Within ML-DFT (r2SCAN), an amorphous SiO2/HfO2 stack with an oxide layer whose cations are 50% barium and 50% strontium (remark: a learned potential made the glass; this method failed a lab check; the HfO2 is largely crystalline) is found to have a threshold voltage shift of -1.289 V.
Within ML-DFT (r2SCAN), an amorphous SiO2/HfO2 stack with an oxide layer whose cations are 50% calcium and 50% germanium (remark: a learned potential made the glass; this method failed a lab check; the HfO2 is largely crystalline) is found to have a threshold voltage shift of -0.467 V.
an amorphous SiO2/HfO2 stack with an oxide layer whose cations are 50% beryllium and 50% yttrium was studied in ML-DFT (r2SCAN) (remark: a learned potential made the glass; this method failed a lab check; the HfO2 is largely crystalline), where its threshold voltage shift equals -0.192 V.
Within ML-DFT (r2SCAN), an amorphous SiO2/HfO2 stack with a layer of tungsten oxide (remark: a learned potential made the glass; this method failed a lab check; the HfO2 is largely crystalline) is found to have a threshold voltage shift of -0.222 V.
an amorphous SiO2/HfO2 stack with an oxide layer whose cations are 50% dysprosium and 50% uranium was studied in ML-DFT (r2SCAN) (remark: a learned potential made the glass; this method failed a lab check; the HfO2 is largely crystalline), where its threshold voltage shift equals -0.189 V.
Within ML-DFT (r2SCAN), amorphous SiO2/HfO2 with an oxide layer of 75% Zr and 25% Ba (remark: a learned potential made the glass; this method failed a lab check; the HfO2 is largely crystalline) is found to have a threshold voltage shift of -0.530 V.
amorphous SiO2/HfO2 with an oxide layer of Pb was studied in ML-DFT (r2SCAN) (remark: a learned potential made the glass; this method failed a lab check; the HfO2 is largely crystalline), where its threshold voltage shift equals -0.914 V.
Within ML-DFT (r2SCAN), amorphous SiO2/HfO2 with an oxide layer of 75% Bi and 25% Po (remark: a learned potential made the glass; this method failed a lab check; the HfO2 is largely crystalline) is found to have a threshold voltage shift of -0.804 V.